Estimates, from a fitted model

ML-estimated energy of formation [eV/atom]:
Li15.1064N1.3136Si4: -0.29
Ru3Ga3Zn: -0.33
CoSr: 0.08
K2Bi4O7: -1.41
RbCuF3: -2.39
EuO6Br2: -0.92
ReZnCl9: -0.86
Bi3Zr: -0.35
CoSi4: -0.22
monoclinic LaGeS4 (P21/c, #14): -1.35
FeNiMo2 (Pm-3m): -0.02
Ga5P3Te3: -0.51
MnH2SeO5: -1.24
AuCsBr4: -0.88
RhSF: -1.14
YbAl6: -0.22
Zr2Se5: -1.42
MgTeO4: -1.88
SiCr3S11: -0.63
SbO0.29Se0.71Br: -0.59
KGe2Br6Cl3: -1.05
Ti2SnNi: -0.48
Pt0.25Ti0.75O2: -2.59
AgAsF6: -2.02